crystal	method	remark	formation energy per atom (ΔEf) [eV/atom]
amorphous Ga₅₁Sb₁₂Te₂₂Se₁₅	ML-r2SCAN+D3	a learned potential made the glass	-0.29
amorphous 35La₂O₃·33Ta₂O₅·32Al₂O₃	ML-DFT (r2SCAN)	a learned potential made the glass	-3.31
amorphous Ga oxynitride with 21% N	ML-DFT (r2SCAN)	a learned potential made the glass	-1.88
amorphous 75.8SiO₂·24.2La₂O₃	ML-DFT (r2SCAN)	a learned potential made the glass	-3.26
amorphous Si₀.₆₄Ga₀.₃₆O₁.₄₈₇N₀.₂₂₂	ML-DFT (r2SCAN)	a learned potential made the glass	-2.44
amorphous As51Al33Ti16 oxynitride with 9% N	ML-DFT (r2SCAN)	a learned potential made the glass	-2.36
amorphous As26Ge7Sb13Te54	ML-r2SCAN+D3	a learned potential made the glass	0.08
amorphous Si48Y34Ta13Ti5 oxynitride with 16% N	ML-DFT (r2SCAN)	a learned potential made the glass	-2.91
amorphous As75Ni18La7 oxide	ML-DFT (r2SCAN)	a learned potential made the glass	-1.97
amorphous Ge₄₈Si₁₂Se₄₀	ML-r2SCAN+D3	a learned potential made the glass	-0.08
amorphous Al61Si20Y19 oxide	ML-DFT (r2SCAN)	a learned potential made the glass	-3.23
amorphous Ge₂₁As₅₉Sb₂₀	ML-r2SCAN+D3	a learned potential made the glass	0.00
amorphous Si₂₀As₄₈Te₁₆Se₁₆	ML-r2SCAN+D3	a learned potential made the glass	0.00
amorphous 51.8MgO·20.5Al₂O₃·27.7SiO₂	ML-DFT (r2SCAN)	a learned potential made the glass	-2.98
amorphous Si₀.₅₆Al₀.₁₉Sc₀.₁₇Ta₀.₀₈O₁.₀₀₉N₀.₅₆₇	ML-DFT (r2SCAN)	a learned potential made the glass	-2.33
amorphous Al₀.₉₅Sr₀.₀₅O₁.₀₁₉N₀.₃₀₄	ML-DFT (r2SCAN)	a learned potential made the glass	-2.63
amorphous Si55Al45 oxynitride with 36% N	ML-DFT (r2SCAN)	a learned potential made the glass	-2.25
amorphous Si₀.₅₈Ta₀.₃₄La₀.₀₈O₁.₅₇₆N₀.₃₇	ML-DFT (r2SCAN)	a learned potential made the glass	-2.57
amorphous Si₀.₉₈Al₀.₀₂O₁.₀₇₉N₀.₆₀₇	ML-DFT (r2SCAN)	a learned potential made the glass	-2.13
amorphous Se58Ta35Sr7 oxynitride with 35% N	ML-DFT (r2SCAN)	a learned potential made the glass	-1.67
amorphous Ge69Ti31 oxide	ML-DFT (r2SCAN)	a learned potential made the glass	-2.38
amorphous 80.2SiO₂·15.6Sc₂O₃·4.2La₂O₃	ML-DFT (r2SCAN)	a learned potential made the glass	-3.15
amorphous 67.3SiO₂·30.6TeO₂·2La₂O₃	ML-DFT (r2SCAN)	a learned potential made the glass	-2.51
amorphous As22Ge18Se60	ML-r2SCAN+D3	a learned potential made the glass	-0.10
amorphous Si₀.₉₁Y₀.₀₉O₁.₅₇₁N₀.₂₅₆	ML-DFT (r2SCAN)	a learned potential made the glass	-2.66
amorphous Ga₆Ge₁₁Te₁₆Se₆₇	ML-r2SCAN+D3	a learned potential made the glass	-0.09
amorphous V₂₈Si₁₀Te₆₂	ML-r2SCAN+D3	a learned potential made the glass	-0.35
amorphous As53Al47 oxide	ML-DFT (r2SCAN)	a learned potential made the glass	-2.47
amorphous Ge₃₈Sb₇Se₅₅	ML-r2SCAN+D3	a learned potential made the glass	-0.15
amorphous As57Sc21Ti16Ta6 oxide	ML-DFT (r2SCAN)	a learned potential made the glass	-2.47
amorphous 52.9Al₂O₃·31.9SiO₂·15.1Y₂O₃	ML-DFT (r2SCAN)	a learned potential made the glass	-3.22
amorphous Ge₂₆Si₂₁Te₂₆Se₂₇	ML-r2SCAN+D3	a learned potential made the glass	-0.06